Properties predicted by machine learning for real and hypothetical materials (not first-principles results).

1. glassy Sn₅₈In₁₂Te₃₀ (at.%): ML-r2SCAN+rVV10 (remark: a learned potential made the glass) formation energy -0.02 eV atom⁻¹
2. In₇GeV₈O₂₈ (space group P1): ML-HSE06 estimated band gap E_g 1.99 eV